# Estimates from a network trained on simulations for real and hypothetical materials (not calculations)

Nd(HCO₂)₃ [R3m]
functional: ML-r2SCAN
r2SCAN-BTE orientationally averaged lattice thermal conductivity at 300 K in the isotopically pure limit: 2.88 W/(m·K)

PbAl₂O₄ [Ama2]
functional: ML-r2SCAN+rVV10
r2SCAN-BTE orientationally averaged lattice thermal conductivity at 300 K in the isotopically pure limit: 2.49 W/(m·K)

NiAl₃SiN₅ [P4̄2m]
functional: ML-r2SCAN+rVV10
r2SCAN-BTE orientationally averaged lattice thermal conductivity at 300 K in the isotopically pure limit: 62 W/(m·K)

Zn₈PbN₂O₂₂ [P4mm], absolute temperature 300 K
functional: ML-r2SCAN
k_L (no isotope scattering): 1.85 W/(m·K)

CaGe₂B₆ [R3m], absolute temperature 300 K
functional: ML-r2SCAN
k_L (no isotope scattering): 33 W/(m·K)

HfBr₄ [P2/c], absolute temperature 300 K
functional: ML-r2SCAN+rVV10
k_L (no isotope scattering): 0.57 W/(m·K)

HfBr2 [C2/c], at 300 K
functional: ML-r2SCAN+rVV10
k_L (no isotope scattering): 5.0 W/(m·K)

Sc₃YSe₆ [R3̄]
functional: ML-r2SCAN+rVV10
r2SCAN-BTE orientationally averaged lattice thermal conductivity at 300 K in the isotopically pure limit: 2.92 W/(m·K)

La₂SiO₅ [P1], absolute temperature 300 K
functional: ML-r2SCAN+U
k_L (no isotope scattering): 1.85 W/(m·K)

Zn₂SnGeP₄ [I4̄], absolute temperature 300 K
functional: ML-r2SCAN
k_L (no isotope scattering): 38 W/(m·K)

Sr₅CaS₆ [C2/m], absolute temperature 300 K
functional: ML-r2SCAN+rVV10
k_L (no isotope scattering): 8.6 W/(m·K)

Li6CoS4 [P63mc], at 300 K
functional: ML-r2SCAN
k_L (no isotope scattering): 3.7 W/(m·K)